Estimated by a model fitted to DFT

FeGa₃(101) [P4₂/mnm] with a LiPb(112̄0) [R3̄m] overlayer / ML-estimated r2SCAN+rVV10 (remark: this method failed a lab check: work of separation) / work per unit area to separate the interface into two free surfaces: 1.5 J/m²